compound & symmetry & case & method & remark & result \\
\hline
NaLi2TiF8 & P2/m & - & ML-DFT (r2SCAN) & - & static dielectric constant ε_0 9.4 \\
KPrS2(10-14) [R-3m] on top of beryllium selenide (100) [F-43m] & - & - & ML-r2SCAN+rVV10 with HSE06 band edges & 4f levels left out & valence-band offset (KPrS2 minus BeSe) -1.10 eV \\
amorphous La0.5Si0.37Zn0.13O1.62 & - & - & ML-r2SCAN with HSE06's shift & a learned potential made the glass; this method failed a lab check & estimated Tauc band gap 5.73 eV \\
Ag6Sb2Sr (112) surface & P4/mmm & - & ML-DFT (r2SCAN) & - & workfunction 4.15 eV \\
Cu2Mg2S4SeSi & C2 & - & ML-r2SCAN+rVV10 & - & m_h* 1.55 m0 \\
Ba2InS5Y & Cmc21 & - & ML-r2SCAN+rVV10 & - & shear modulus 25.1 GPa \\
CoS6V3 & P6322 & Co–S antisite pair, charge: 0 & ML-r2SCAN+rVV10 & - & energy cost of swapping two nearby atoms 4.55 eV \\
gallium nitride (110) [F-43m] on top of copper indium sulfide (103) [I-42d] & - & - & ML-r2SCAN+rVV10 with HSE06 band edges & - & valence-band offset (GaN minus CuInS2) -1.23 eV \\
B2C2Sr & Pnma & - & ML-DFT (r2SCAN) & - & estimated energy gap 0.55 eV \\
AsGaO6V & P42nm & - & ML-r2SCAN+U and HSE06 & - & static dielectric constant ε_0 25.6 \\
amorphous SiO2/HfO2 interface modified by an oxide layer of 75 at.% Pb and 25 at.% Ta on a cation basis & - & - & ML-DFT (r2SCAN) & a learned potential made the glass; this method failed a lab check; the HfO2 is largely crystalline & threshold voltage shift ΔV_th -0.729 V \\
Ba4O6Sn (10-11) surface & R-3c & - & ML-r2SCAN+U & - & specific surface energy 0.86 J/m² \\
SrLa12Sn2TcO24 & R-3 & - & ML-DFT (r2SCAN) & - & ΔH_f -3.23 eV atom⁻¹ \\
CdMo2SiTe4 & Pmn21 & B(Si) center & ML-r2SCAN with HSE06 band edges & further charges may be stable & (0/−) level relative to the valence band maximum 0.23 eV \\
amorphous SiO2/HfO2 interface modified by an oxide layer of 75 at.% Ba and 25 at.% V on a cation basis & - & - & ML-DFT (r2SCAN) & a learned potential made the glass; this method failed a lab check; the HfO2 is largely crystalline & threshold voltage shift ΔV_th -1.138 V \\
MgO2Sn & Pmc21 & - & ML-DFT (r2SCAN) & - & ΔH_f -2.08 eV atom⁻¹ \\
amorphous TaSiOxNy (Ta:Si = 73:27, O:N = 66:34) & - & - & ML-DFT (r2SCAN) & a learned potential made the glass & estimated electronic band gap taking tail states into account 2.46 eV \\
Ca4ZnO5 & C2/m & - & ML-DFT (r2SCAN) & - & m_e* 0.44 m0 \\
NCoS & P213 & temperature: 300 & ML-r2SCAN+rVV10 & - & κ_L (avg., isotopically pure, 300 K, r2SCAN-BTE) 43 W/m·K \\
rhenium(0001) on an yttrium oxyfluoride (0001) substrate & - & - & ML-r2SCAN+rVV10 with HSE06 band edges & - & n-type Schottky barrier 2.97 eV \\
Cl15FeGa2Hg6 & P1 & - & ML-DFT (r2SCAN) & - & m_h* 5.6 m0 \\
C6H7ClCuN2O3 & P21/c & - & ML-r2SCAN+rVV10 & - & m_e* 22.3 m0 \\
Tl2Sr2TiNb2O10 & Ccc2 & - & ML-DFT (r2SCAN) & - & estimated energy gap 2.06 eV \\
crystalline Hf3YN4/hafnium silicate stack & - & - & ML-DFT (r2SCAN) & a learned potential made the glass; this method failed a lab check & metal gate effective work function 4.51 eV \\